Machine-learning estimates for materials that may not exist (not first-principles results).

At the ML-r2SCAN level, the (116) surface of Zr3Nb13TlPdRu6 (space group I4/mmm) shows a surface energy of 2.28 J/m^2. At the ML-r2SCAN level, the (510) surface of Bi14Ca8Ba11 (space group C2/m, No. 12) shows a surface energy of 0.50 J/m^2. At the ML-r2SCAN level, the (101) surface of Ta12LiO12 (space group P4/mmm, No. 123) shows a surface energy of 2.07 J/m^2. At the ML-r²SCAN+rVV10 level, the (201) surface of Sc3NaO4 (space group C2, No. 5) shows a surface energy of 1.26 J/m^2. According to ML-r2SCAN, the (110) surface of Au21Pd8 (space group I4_1/a, No. 88) has a surface energy of 1.25 J/m^2. At the ML-r²SCAN+rVV10 level, the (100) surface of Er3Tm2Sn3N (space group I-43m) shows a surface energy of 1.37 J/m^2. According to ML-r2SCAN, the (11-21) surface of Sc2SiBS (space group P6_3/mmc, No. 194) has a surface energy of 1.35 J/m^2. At the ML-r²SCAN+rVV10 level, the (10-3) surface of Be2Ga6Ge2AsP9 (space group P2) shows a surface energy of 1.14 J/m^2.